Surrogate-model predictions

AlInAs<sub>2</sub>(100) [P-4m2] [zincblende (110)] covered by NiSb(10-11) [P6<sub>3</sub>/mmc] by ML-r2SCAN+rVV10 (remark: this method failed a lab check: work of separation) => work of separation 1.47 J/m²
SrAu<sub>2</sub>O<sub>4</sub>(110) [I4<sub>1</sub>/a] covered by Sb(01-15) [R-3m] by ML-r2SCAN+rVV10 (remark: this method failed a lab check: work of separation) => work of separation 1.87 J/m²
NiAl(110) [Pm-3m] covered by Pt(111) [Fm-3m] by ML-r2SCAN+rVV10 => work of separation 4.33 J/m²
Bi<sub>2</sub>O<sub>2</sub>Te(101) [I4/mmm] covered by Nb<sub>4</sub>O<sub>5</sub>(201) [P4<sub>2</sub>/nmc] by ML-r2SCAN+rVV10 (remark: this method failed a lab check: work of separation) => work of separation 1.18 J/m²
Li(100) [Im-3m] covered by PdGa(100) [P2<sub>1</sub>3] by ML-r2SCAN+rVV10 => work of separation 2.06 J/m²
In<sub>6</sub>WO<sub>12</sub>(0001) [R-3] covered by Hf(0001) [P6<sub>3</sub>/mmc] by ML-r2SCAN+rVV10 (remark: this method failed a lab check: work of separation) => work of separation 4.54 J/m²
CoAl(100) [Pm-3m] covered by W<sub>2</sub>B(101) [I4/mcm] by ML-r2SCAN+rVV10 => work of separation 6.53 J/m²
NbGa<sub>3</sub>(112) [I4/mmm] covered by Mo<sub>2</sub>GaC(0001) [P6<sub>3</sub>/mmc] by ML-r2SCAN+rVV10 => work of separation 4.39 J/m²
LaAlO<sub>3</sub>(110) [Pm-3m] covered by TmTl(110) [Pm-3m] by ML-r2SCAN+rVV10 (remark: this method failed a lab check: work of separation) => work of separation 2.12 J/m²
Ni<sub>3</sub>Sn<sub>4</sub>(100) [C2/m] covered by CoGa(110) [Pm-3m] by ML-r2SCAN+rVV10 => work of separation 2.78 J/m²
NbP(001) [I4<sub>1</sub>md] covered by Ta<sub>5</sub>Si<sub>3</sub>(110) [I4/mcm] by ML-r2SCAN+rVV10 => work of separation 4.46 J/m²
P-3m1 ZrTe2(0001) on Pmn21 AgCd2GaS4(100) by ML-r2SCAN+rVV10 (remark: this method failed a lab check: work of separation) => work of separation 0.25 J/m²